Ta2O5–HfO2–SiO2–ZrO2 glass (24.2 mol% Ta2O5, 39.8 mol% HfO2, 24.8 mol% SiO2, 11.2 mol% ZrO2) by ML-r2SCAN+rVV10 (remark: a learned potential made the glass) -> E-modulus 98 GPa
amorphous In31Sn29Zn29Mg11 oxide by ML-r²SCAN (remark: a learned potential made the glass) -> static k value 14.8
Cd2InAsS2 in Cmc21, (010) surface by ML-r²SCAN -> IP 5.61 eV
AgAuMg6 in P-6m2, #187 by ML-r²SCAN -> ωp 6.43 eV